# Approximate values from a learned model for known or invented materials (not calculations)

Cl₆LaU (space group P6̄) | ML-hybrid DFT (HSE06) | clamped-ion dielectric permittivity ε(∞) 3.77
AsCaLiO₄ (space group P31c) | ML-hybrid DFT (HSE06) | clamped-ion dielectric permittivity ε(∞) 2.74
FeLa₂S₄ (space group Fd3̄m) | ML-r2SCAN and PBEsol+U | clamped-ion dielectric permittivity ε(∞) 7.00
HfMnO₁₂S₃ (space group R3c) | ML-hybrid DFT (HSE06) | clamped-ion dielectric permittivity ε(∞) 2.44
AsMg₃P₂Y (space group R3̄m) | ML-DFT (r2SCAN) | r2SCAN electronic dielectric constant 8.5
N₂O₂ThYb₂ (space group P3̄m1) | ML-hybrid DFT (HSE06) | clamped-ion dielectric permittivity ε(∞) 5.47
Ba₇O₁₉W₄ (space group C2/m) | ML-r2SCANh | clamped-ion dielectric permittivity ε(∞) 4.11
GaORb (space group I4/mmm) | ML-hybrid DFT (HSE06) | clamped-ion dielectric permittivity ε(∞) 4.15